Values estimated by a neural network:

[ML-r2SCAN] rhombohedral Cu3TaTeS3 (space group No. 160): average phonon frequency = 186 cm⁻¹
[ML-r²SCAN+rVV10] trigonal YInSnCl6 (space group No. 149): hole DOS mass mdh = 2.19 m_0